A fitted model's guesses for possibly hypothetical materials (not first-principles results).

Lu4Sc2Zn9N12 (lutetium scandium zinc nitride) (#29) / ML-DFT (r2SCAN) / static permittivity 21
TlPuV2O8 (thallium plutonium vanadium oxide) (#12) / ML-DFT (r2SCAN) / static permittivity 14
HAlBr4 (#173) / ML-r2SCAN and r2SCAN+rVV10 / static permittivity 4.4
CsN(PO4)2 (C2/m) / ML-DFT (r2SCAN) / static permittivity 5.7
Ga2SiS5 (#84) / ML-r2SCAN and r2SCAN+rVV10 / static permittivity 7
Zn3Ge3B3PN6 (#122) / ML-HSEsol / static permittivity 10
SrSb2O6 (strontium metaantimonate) (#162) / ML-r2SCANh / static permittivity 9
BaPdS2 (barium palladium sulfide) (#14) / ML-DFT (r2SCAN) / static permittivity 17
KGdO2 (potassium gadolinium oxide) (#15) / ML-hybrid DFT (HSE06) / static permittivity 16
FeOsO4 (iron osmium oxide) (#18) / ML-r2SCAN+U and HSE06 / static permittivity 34
Sc2SeO6 (#150) / ML-DFT (r2SCAN) / static permittivity 16
KCdSbTe3 (#11) / ML-r2SCAN and r2SCAN+rVV10 / static permittivity 30
Li5GaSiHg4S10 (#8) / ML-r2SCANh / static permittivity 13
LaYAl2Te2O12 (P1) / ML-DFT (r2SCAN) / static permittivity 14
LiSbN2 (#122) / ML-DFT (r2SCAN) / static permittivity 10
Ca3Mn2O7 (calcium manganese oxide) (#139) / ML-r2SCAN+U and PBEsol+U / static permittivity 34